Surrogate-model predictions

Formula	Functional	Remark	Work of separation [J m⁻²]
YH2(110) (Fm-3m)/InSb(110) (F-43m) interface	ML-predicted r²SCAN+rVV10	this method failed a lab check: work of separation	1.15
P63/mmc Re(0001) on Fm-3m Li2Te(110)	ML-predicted r²SCAN+rVV10	this method failed a lab check: work of separation	1.25
Im-3m Fe(100) on P-3m1 Ba3MgNb2O9(0001)	ML-predicted r²SCAN+rVV10	this method failed a lab check: work of separation	0.96
SrCaSi(001) (Pnma)/PtS2(0001) (P-3m1) interface	ML-predicted r²SCAN+rVV10	-	1.33
Im-3m Cr(100) on I4mm Pb2ZrTiO6(110) [perovskite (100)]	ML-predicted r²SCAN+rVV10	this method failed a lab check: work of separation	2.29
P4/mmm TaRu(101) on C2/m TaAs2(20-1)	ML-predicted r²SCAN+rVV10	-	3.26
CsS(101) (Immm)/SnSb2Te4(0001) (R-3m) interface	ML-predicted r²SCAN+rVV10	-	0.23
Mo5Ge3(101) (I4/mcm)/PdCoO2(0001) (R-3m) interface	ML-predicted r²SCAN+rVV10	-	4.88
Fm-3m Xe(111) on Pnma SrH2(100)	ML-predicted r²SCAN+rVV10	-	0.19
P63/mmc V2GaC(0001) on P4/nmm WO3(001)	ML-predicted r²SCAN+rVV10	this method failed a lab check: work of separation	2.33
P63/mmc Pt2B(0001) on P63/mmc Os(0001)	ML-predicted r²SCAN+rVV10	-	4.25
F-43m CdTe(100) on I4/mmm SnF4(001)	ML-predicted r²SCAN+rVV10	-	0.18
Pm-3m Sc3InN(100) on Pm-3m LaSn3(100)	ML-predicted r²SCAN+rVV10	-	2.12
LiGa(100) (Fd-3m)/Ge(100) (Fd-3m) interface	ML-predicted r²SCAN+rVV10	this method failed a lab check: work of separation	1.67
PtCoO2(0001) (R-3m)/BaPd(010) (Cmcm) interface	ML-predicted r²SCAN+rVV10	-	3.26
HfN(100) (Fm-3m)/SnTe(100) (Fm-3m) interface	ML-predicted r²SCAN+rVV10	this method failed a lab check: work of separation	1.53